Approximate values: calculated results with some random noise added.

The short answer is that the approximate DFT-HSE06 binding energy (positive if they attract) (between neutral defects) for Ge on Si's site next to Si on N's site in beta-Si3N4 (P63/m) (remark: Ge_Si–Si_N(0) can rearrange into a lower defect; Ge_Si–Si_N can rearrange into a lower defect) is 1.9 eV.
Estimated binding energy (positive if they attract) (between neutral defects) for La on Hf's site next to interstitial H in HfZrO4 (Pc, an ordered alloy) (approximate DFT-HSE06): 4.76 eV.
If approximate DFT-HSE06 is used for Na on Ca's site next to a vacancy of Ca in CaF2 (Fm-3m) (remark: the host may rearrange around Na_Ca–v_Ca(0); the host may rearrange around v_Ca(0)), the resulting binding energy (positive if they attract) (between neutral defects) is about 1.15 eV.
Method: approximate DFT-HSE06; property: binding energy (positive if they attract) (between neutral defects); structure: a vacancy of O next to interstitial H in hexagonal La2O3 (P-3m1) (remark: the atom fills the vacancy); value: about 3.0 eV.
Approximate DFT-HSE06 | a substitutional N impurity at the O site adjacent to a H interstitial defect in alpha-Al2O3 | binding energy (positive if they attract) (between neutral defects) | 5.32 eV
Approximate DFT-HSE06 binding energy (positive if they attract) (between neutral defects) for a substitutional F impurity at the C site adjacent to a substitutional Ti impurity at the Si site in 4H-SiC: 1.90 eV.
Q: What is the approximate DFT-HSE06 binding energy (positive if they attract) (between neutral defects) for B on Al's site next to B on Al's site in wurtzite AlN (P63mc)? A: -0.11 eV.
The binding energy (positive if they attract) (between neutral defects) obtained with approximate DFT-HSE06 for C on O's site next to Ti on In's site in bixbyite In2O3 (Ia-3) is 0.7 eV.
The entry for a substitutional As impurity at the Si site adjacent to a substitutional Sn impurity at the Si site in low quartz (SiO2) records the approximate DFT-HSE06 binding energy (positive if they attract) (between neutral defects) as 0.6 eV.
Note on a substitutional Ge impurity at the Si site adjacent to a C self-interstitial in 4H-SiC: binding energy (positive if they attract) (between neutral defects) with approximate DFT-HSE06 is about -0.45 eV.
